Estimates, from a fitted model

For each compound: ML-estimated bandgap [eV]; ML-estimated characteristic Debye temperature [K]; ML-estimated modulus of compression [GPa]
Te₀.₉GeS₀.₁: 0.68 210 36
Zr₀.₉Sn₀.₁O₂: 5.27 560 190
BiFe₂GdS₆: 0.68 250 57
NaCs₂As: 0.74 120 15
Tl₃YbSr₄O₁₀: 2.79 300 110
Cs₃Sb₁.₉₁Bi₀.₀₉Br₉: 2.49 130 13
SrCdPF: 2.06 320 62
Pb₃Ni₂Co₆Nd₄O₂₀: 1.44 360 140
ZnZr2(SN)2: 1.98 410 130
Ag₃NbSe₄: 2.05 160 23
Ga₄Be₄Rb₂O₁₁: 5.30 450 80
MgTe0.52Se0.48O4: 4.12 490 100
Rb₃AlSe₀.₁₈S₂.₈₂: 3.54 190 21
Hf₀.₀₃Zr₀.₉₇O₂: 5.32 580 180
monoclinic Hf₀.₉₄Ta₀.₀₆O₂ (#14): 5.38 470 200
NbSrCS₄: 1.99 260 36
KTb9(Cd2Se9)2: 1.92 190 56
Ga₀.₈₉In₀.₁₁Se: 1.96 210 34
Cu₁.₃₂Ni₀.₆₈O: 1.51 300 120
RbLaS₁.₈₄Se₀.₁₆: 3.59 240 39
Cs1.97Rb0.03Sn3Sb2S10: 2.29 190 21
CsHgSn₀.₀₅Sb₀.₉₅Se₃: 1.67 120 18
B₃PdO₇: 2.35 660 120
Hf₂Rb₃AsSe₁₁: 1.67 160 21
Be0.2Ba0.8SiAs2: 1.23 270 54
ordered Sn₀.₅Ge₀.₅Te₂: 0.27 160 24
C2/m GaAsS4: 2.72 240 22
monoclinic Ba₀.₁Sr₀.₉Cu₂As₂O₈ (#14): 2.55 350 62
FeYSr₂Te₅: 0.39 190 39
ErBa₂H₇: 3.01 290 40
Ir₂Sn₃O₃: 0.87 280 140
Ba2Mn2P2S: 0.81 280 48